Properties predicted by machine learning for known or invented materials (not simulated directly).

formula	functional	interface energy [J/m²]
Pd2Ge/InGaAs2(110) Schottky contact	ML-r2SCAN	0.73